Estimated by a model fitted to DFT

Formula & Space group & Case & Method & Result \\
\hline
α-quartz SiO2 & P3221 & C on Si's site next to Lu on Si's site & surrogate HSE06 hybrid DFT & pair binding energy for C_{Si}[+] + Lu_{Si}[0] -> (C_{Si}-Lu_{Si})[+] (positive if bound) 1.65 eV \\
3C-silicon carbide & F-43m & pair made of a substitutional I impurity at the Si site and a missing C atom & ML-predicted HSE06 hybrid DFT & pair binding energy for I_{Si}[0] + v_{C}[0] + e⁻ -> (I_{Si}-v_{C})[-] (positive if bound) 3.85 eV \\
monoclinic HfO2 & P21/c & Y on Hf's site next to interstitial Co & ML-predicted HSE06 hybrid DFT & pair binding energy for Y_{Hf}[-] + Coᵢ[-] -> (Y_{Hf}-Coᵢ)[2-] (positive if bound) 0.05 eV \\
monoclinic gallium(III) oxide & - & pair made of a substitutional Zr impurity at the Ga site and the Cr interstitial & ML-predicted HSE06 hybrid DFT & pair binding energy for neutral defects (positive if bound) 0.15 eV \\
wurtzite AlN & P63mc & vacancy of Al next to a vacancy of Al & estimated HSE06 hybrid DFT & pair binding energy for v_{Al}[0] + v_{Al}[+] -> (v_{Al}-v_{Al})[+] (positive if bound) 0.83 eV \\